Within ML-r2SCAN meta-GGA, Sc2NiGe (P21/m, no. 11) is found to have an unscreened plasma frequency of 1.71 eV. The (010) surface of CuIr2O5 (Pc) was studied in ML-r2SCAN meta-GGA, where its surface energy γ equals 1.52 J/m². Within ML-r2SCAN meta-GGA, the (011) HfPdCu surface (Pnma, no. 62) is found to have a surface energy γ of 1.93 J/m². Within ML-r2SCAN+rVV10, monolayer h-BN on As(01-12) is found to have an ideal work of separation (unrelaxed) of 0.29 J/m². Within ML-r2SCAN meta-GGA, the (111) CaMg9Ag3 surface (C2/m, no. 12) is found to have a surface energy γ of 0.85 J/m². Within ML-r2SCAN+rVV10, Na3Y5Ti2ZnSe6S7 (C2/m, no. 12) is found to have a static k value of 19.9. Within ML-r2SCAN+rVV10, Os2SbP7 (P1, no. 1) is found to have an E_f of -0.33 eV/atom. Within ML-r2SCANh, SrNb3Ge2IrO14 (P6322) (remark: without LO-TO splitting) is found to have a maximum zone-center phonon frequency (no LO-TO splitting) of 860 cm⁻¹. Within ML-HSE06 hybrid DFT, Rb2TlLaCl6 (P21/c, no. 14) is found to have an estimated band gap Eg of 5.38 eV. the fcc Ni(111)/orthorhombic perovskite YScO3(001) interface was studied in ML-r2SCAN+rVV10 with HSE06 band edges (remark: this method failed a lab check), where its n-type SBH equals 2.97 eV. A dilute Mn solute in Al (Fm-3m) was studied in ML-r2SCAN meta-GGA, where its solution enthalpy referenced to the pure solute element equals -0.61 eV. Within ML-r2SCAN+rVV10, glassy Sn–Ge–Se–S (6 at.% Sn, 24 at.% Ge, 60 at.% Se and 10 at.% S) (remark: a learned potential made the glass) is found to have a tensile modulus of 15.2 GPa. the ZrSe2 monolayer/HfTe2 interface was studied in ML-r2SCAN+rVV10 with HSE06 band edges (remark: this method failed a lab check), where its n-type SBH equals 0.23 eV. Within ML-r2SCAN+U+rVV10, the (101) CuMoO4 surface (P42/m, no. 84) is found to have a surface energy γ of 0.53 J/m². Within ML-r2SCAN+U, CsAlPO5 (P-31m) is found to have an E_f of -2.53 eV/atom. glassy Ge–Se–S (28 at.% Ge, 6 at.% Se and 66 at.% S) was studied in ML-r2SCAN+D3 (remark: a learned potential made the glass), where its ΔE_form equals -0.21 eV/atom. K3Rb4Tl3Hg6Br28 (Imm2, no. 44) was studied in ML-r2SCAN+rVV10, where its electron band mass equals 0.43 m₀. Y2Te3 (Imm2, no. 44) was studied in ML-r2SCAN and r2SCAN+rVV10, where its high-frequency dielectric constant equals 8.01. Within ML-r2SCAN meta-GGA, Na2NpWO7 (Ama2, no. 40) is found to have an electron band mass of 4.3 m₀. Within ML-r2SCAN meta-GGA, Ba3TiSb5 (P63/mcm, no. 193) is found to have a shear modulus of 21.3 GPa. Within ML-r2SCAN+rVV10, the interface between Cu(001) and CdF2(110) (remark: this method failed a lab check) is found to have an interfacial work of separation of 1.15 J/m². Within ML-r2SCAN+rVV10, glassy Ta0.73Li0.27Ox (remark: a learned potential made the glass) is found to have a per-atom formation energy of -2.94 eV/atom. Within ML-r2SCAN+rVV10, NaCa2AcTe4 (P2/m, no. 10) is found to have an electron band mass of 0.43 m₀. Within ML-r2SCAN+rVV10, the (011) Sr3SnS5 surface (Pnma, no. 62) is found to have an ionization energy of 4.74 eV. Within ML-r2SCAN meta-GGA, CaCe4Al14HAu (R3m) is found to have an estimated band gap Eg of 0.00 eV. Within ML-r2SCAN meta-GGA, ScHf4N6 (C2/m, no. 12) is found to have a compression modulus of 224 GPa. Within ML-r2SCAN with HSE06 band edges, Cl on O's site in MgGa2O4 (Imma) (remark: further charges may be stable) is found to have a (+/0) charge transition level above the VBM of 4.50 eV. Within ML-r2SCAN+rVV10, Cs2MgIn2HgP2O10 (R-3m, no. 166) is found to have a hole effective mass of 3.3 m₀. Within ML-r2SCAN with HSE06 band edges, Mn on Ga's site in CuMnGaS3 (P1) (in the growth that favours it most) (remark: further charges may be stable) is found to have a formation energy for EF in the middle of the band gap of -0.06 eV. Within an ML model of the study of adsorption in HSE06 (starting from r2SCAN's structures), the (111) A15 Ta surface is found to have an E_ads(S) from HSE06 of -3.72 eV. Within ML-r2SCAN+U, the (100) surface of FeGeO3(OH) (Pm) (from the bulk band edges) is found to have an ionization energy of 7.57 eV. the SnSe2 monolayer/NiTe2 interface was studied in ML-r2SCAN+rVV10 with HSE06 band edges (remark: this method failed a lab check), where its n-type SBH equals 0.16 eV.